Machine-learning estimates, not calculations

tungstenite (WS2) [P63/mmc], Ta at a site normally held by W next to one Li atom in an interstitial position
functional: ML-estimated HSE06
binding energy for E_F pinned at the valence band's top: 0.47 eV

diamond cubic Si [Fd-3m], interstitial Ni next to interstitial vanadium (V, which isn't a vacancy)
functional: ML-estimated HSE06
pairing energy (Ni_i× + vanadium_i•• -> (Ni_i–vanadium_i)••, energy released on pairing): 0.19 eV

zinc-blende BAs, N_As substitution paired with S on the As site
functional: ML-HSE06
binding energy (positive if they attract) (N_As(0) + S_As(+1) → N_As–S_As(+1)): 0.21 eV

zinc-blende InP [F-43m], Mg in place of one In atom paired with Ti substituting for In
functional: ML-HSE06
energy gain upon Mg_In(-1) + Ti_In(0) → Mg_In–Ti_In(-1): 0.02 eV

wurtzite ZnO [P63mc], one Mn atom in an interstitial position and C at a site normally held by Zn on neighbouring sites
functional: ML-estimated HSE06
energy lowering upon pairing, C_Zn(+2) + Mn_i(+3) → C_Zn–Mn_i(+5): -0.74 eV

zinc-blende ZnTe, Ga_Te-Li_Zn complex
functional: estimated HSE06
binding energy (positive if they attract) (Ga_Te(-1) + Li_Zn(-1) → Ga_Te–Li_Zn(-2)): -0.38 eV

4H-SiC, nearest-neighbor pair of a F_i interstitial and a Te atom occupying a C site
functional: ML-estimated HSE06
binding energy (positive if they attract) (Te_C(0) + F_i(-1) → Te_C–F_i(-1)): 0.61 eV

rock-salt MgO, complex of C replacing an O atom and Ca on the Mg site
functional: ML-estimated HSE06
binding energy for all-neutral constituents: 0.1 eV

wurtzite GaN, B substituting for Ga next to a Cl atom at an interstitial site
functional: ML-HSE06
binding energy (positive if they attract) (between neutral defects): 1.31 eV

β-Si3N4, one Ca atom in place of a host Si atom as a nearest neighbour of O occupying one N site
functional: surrogate HSE06
binding energy evaluated at mid-gap: 2.88 eV

A-type La2O3, one F atom in place of a host O atom as a nearest neighbour of a single Nb atom replacing La
functional: ML-HSE06
neutral binding energy: 0.43 eV

rutile TiO2, complex of a C_O substitution and a F_i interstitial
functional: ML-HSE06
binding energy (positive if they attract) (C_O(-2) + F_i(-1) → C_O–F_i(-3)): -0.08 eV

HfZrO4 [Pc], Ga on Zr's site next to K on Zr's site, an ordered alloy
functional: estimated HSE06
binding energy (positive if they attract) (between neutral defects): 1.6 eV

monoclinic ZrO2 [P21/c], Ge occupying one Zr site and In on the Zr sublattice side by side
functional: ML-predicted HSE06
binding energy of the neutral pair: 0.47 eV

rutile GeO2, complex of aluminum at a germanium site and a Li_i interstitial
functional: ML-predicted HSE06
fixed-charge binding energy (q = 0): 0.52 eV

InGaZnO4 [P2/m], Sr_Zn substitutional defect as a nearest neighbour of an interstitial Co atom, an ordered alloy
functional: ML-HSE06
binding energy with the Fermi level at the conduction band's bottom: 0.06 eV

baddeleyite-type HfO2, Ta on Hf's site next to interstitial Cu
functional: ML-HSE06
charge-conserving binding energy for Ta_Hf(0) + Cu_i(+1) → Ta_Hf–Cu_i(+1): 0.34 eV

CaF2 [Fm-3m], Ga on the Ca sublattice adjacent to substitutional P on the F site
functional: ML-estimated HSE06
pair binding energy at total charge +3: 1.15 eV

zinc-blende GaAs [F-43m], Al_Ga-Ta_Ga pair
functional: ML-estimated HSE06
pair binding energy at total charge +1: 0 eV

beta-Ga2O3 [C2/m], complex of C at a Ga site and P on the Ga site
functional: surrogate HSE06
neutral-state association energy: 1.31 eV

zinc-blende AlAs, nearest-neighbour configuration of La on the Al sublattice and Nb occupying one Al site
functional: ML-estimated HSE06
binding energy of the complex formed via La_Al(0) + Nb_Al(+2) → La_Al–Nb_Al(+2): 0.14 eV

diamond, Si_C-N_i pair
functional: surrogate HSE06
binding energy (Fermi level at the conduction band's bottom): 0.51 eV

cubic BN, C on N's site next to Ga on B's site
functional: surrogate HSE06
binding energy of the 0 complex: 0.07 eV

zircon, ZrSiO4, Mn-on-Zr substitution and Ge on the Si sublattice side by side
functional: ML-HSE06
binding energy (positive if they attract) (Ge_Si(0) + Mn_Zr(+2) → Ge_Si–Mn_Zr(+2)): 0.12 eV